ML-r2SCAN gives InLi12O12Ta (C2221) a Tr(κL)/3 of the isotopically pure material at 300 K (BTE, r2SCAN functional) of 3.17 W m⁻¹ K⁻¹.
an ML model of a dielectric-dependent hybrid+SOC gives the KTa0.75Sb0.25O3/KTa0.75Nb0.25O3 heterojunction grown on K0.5Ag0.5TaO3(001) (remark: this method failed a lab check) a VBO (KTa0.75Sb0.25O3 relative to KTa0.75Nb0.25O3) of -0.26 eV.
ML-r2SCAN predicts that MgY2Zn6 (P-3m1) has an enthalpy of formation of -0.30 eV per atom.
ML-r2SCAN gives the (101) surface of ZrC7 (P4/mmm) a work function Φ of 4.25 eV.
ML-r2SCAN+rVV10 with HSE06 band edges predicts that N on S's site in InS (R3m) (remark: further charges may be stable) has an acceptor level (0/−) above Ev of 0.57 eV.
ML-HSE06+SOC predicts that the CdTe/Hg0.3125Mg0.6875S0.125Te0.875 heterojunction grown on MgSe0.1875Te0.8125(110) (remark: this method failed a lab check) has a CBO (Hg0.3125Mg0.6875S0.125Te0.875 relative to CdTe) of -0.11 eV.
ML-r2SCAN+rVV10 gives a hexagonal C(0001)/TlInSe2(110) stack (remark: this method failed a lab check) a work of separation (WoS) of 0.24 J m⁻².
ML-r2SCAN+rVV10 gives amorphous B75Al25 oxide (remark: a learned potential made the glass) a ΔE_form of -2.68 eV per atom.
ML-r2SCAN+rVV10 gives a NiSi(111)/YIr2(111) stack, lattice match 3 (remark: this method failed a lab check) a work of separation (WoS) of 4.22 J m⁻².
ML-r2SCAN gives a neutral sulfur-site vacancy in Cl6OSZr (P21/c) (S-rich) a defect formation energy of 2.07 eV.
ML-r2SCAN gives the (10-10) surface of Ag3SbSe3 (P63/m) an ionization potential of 5.32 eV.
ML-r2SCAN gives Ag2CrGe (P4/nmm) a predicted energy band gap of 0.00 eV.
ML-r2SCAN+rVV10 gives Cl2Ga4Mg2O2S5 (P-3m1) (remark: without LO-TO splitting) a highest optical phonon frequency at Γ of 711 1/cm.
ML-r2SCAN+rVV10 predicts that 2L-Nb3SBr7 (remark: this method failed a lab check) has a reversible work of separation per unit interface area of 0.248 J m⁻².
an ML model of the study of adsorption in HSE06 (starting from r2SCAN's structures) predicts that the (010) facet of As8B48Ni (Cm) has an energy of adsorption of CO from the Heyd–Scuseria–Ernzerhof (HSE06) functional of -1.96 eV.
ML-r2SCAN predicts that a neutral Pa vacancy in Zr18U2Pa3V12Te5 (R32) (Pa-rich) has a defect formation energy of 2.22 eV.
ML-r2SCAN with HSE06's shift predicts that non-crystalline aluminum hafnium oxynitride (Al0.59Hf0.41O1.438N0.178) (remark: a learned potential made the glass; this method failed a lab check) has a predicted Tauc band gap of 4.77 eV.
ML-HSE06 gives MgCO3H3 (P63/m) a predicted energy band gap of 6.15 eV.
ML-r2SCAN+rVV10 with HSE06 band edges predicts that the Sr-terminated SrSnO3(010) (orthorhombic perovskite structure)/Sb(0001) interface has an n-type Schottky barrier height of 1.47 eV.
ML-r2SCAN+rVV10 with HSE06 band edges predicts that R-3m HgIn(01-12) on R-3c LaAlO3(11-20) (remark: this method failed a lab check) has an n-type Schottky barrier height of 1.36 eV.
ML-r2SCAN+rVV10 predicts that P63mc InN(10-10) on I41/amd HfSiO4(101) (remark: this method failed a lab check) has a work of separation (WoS) of 1.55 J m⁻².
ML-r2SCAN+rVV10 predicts that non-crystalline Al0.78Ge0.12Si0.1Ox (remark: a learned potential made the glass) has a ΔE_form of -2.98 eV per atom.
ML-r2SCAN predicts that the (11-20) facet of AlMo2Zn3 (P63/mmc) has a work function Φ of 4.51 eV.
ML-r2SCAN predicts that simmonsite (AlF6LiNa2) has an enthalpy of formation of -3.45 eV per atom.